## YFe₂ (space group P6₃/mmc, No. 194), (213̄0)-oriented surface
ML-r2SCAN meta-GGA results
E_vac − E_F: 3.2 eV

## KAgWS₄ (space group I4̄, No. 82), (100)-oriented surface
ML-r2SCAN meta-GGA results
ionization potential: 6.1 eV